Task: estimate the ML-BEEF-vdW, on RPBE's structures result for a (10-2)-oriented surface of Cr<sub>4</sub>Al<sub>3</sub>Ge<sub>5</sub> (chromium aluminum germanide) (C2, no. 5).
Answer: E<sub>ads</sub> of CO (BEEF-vdW) -1.48 eV

Q: What does ML-r²SCAN+rVV10 with HSE06 band edges give for WSi<sub>2</sub>N<sub>4</sub> monolayer supported on Pd(100) (remark: this method failed a lab check)?
A: The n-SBH is 1.08 eV.

Task: estimate the ML-r²SCAN+U result for titanium sesquisulfate (Ti<sub>2</sub>(SO<sub>4</sub>)<sub>3</sub>) (C2/c, no. 15) (remark: without LO-TO splitting).
Answer: highest Γ-point phonon frequency 1293 cm^-1

Q: What does ML-r²SCAN give for Li<sub>3</sub>PaSn<sub>2</sub>Te<sub>6</sub> (lithium protactinium tin telluride) (C2/m, no. 12)?
A: The r2SCAN electronic dielectric constant is 11.7.

Q: What does ML-r²SCAN give for 52.8Al2O3–35.2SrO–7.2P2O5–4.8GeO2 glass (mol%) (remark: a learned potential made the glass)?
A: The static dielectric constant ε<sub>0</sub> is 8.6.

Q: What does ML-HSE06 give for the (001) surface of InP2O2N3 (Cm) (from the bulk band edges)?
A: The ionization potential (IP) is 6.94 eV.

Q: What does ML-r²SCAN give for Pd<sub>3</sub>CuIn intermetallic (P-1, no. 2)?
A: The heat of formation is -0.35 eV per atom.

Q: What does ML-r²SCAN+rVV10 with HSE06 band edges give for rhombohedral Ti<sub>8</sub>C<sub>5</sub>(0001) on an orthorhombic GeAsSe(001) substrate (remark: this method failed a lab check)?
A: The n-SBH is 1.24 eV.